formula  symmetry  system  functional  remark  result
Sc2MoO6  C2/c  -  ML-DFT (r2SCAN)  -  ε(0) 23.6
AuAl₃As₂Te₂  P4̄m2  antisite tellurium on the arsenic sublattice  ML-DD-RSH-CAM  further charges may be stable  (+/0) thermodynamic transition level above the valence band edge 1.34 eV
ErSc₂Pt₄Au (001) surface  P1  -  ML-DFT (r2SCAN)  -  electron work function 4.17 eV
ZnIn₄P₄Te  R3m  missing phosphorus atom  ML-r2SCAN with HSE06 band edges  further charges may be stable  (+/0) thermodynamic transition level above the valence band edge 0.63 eV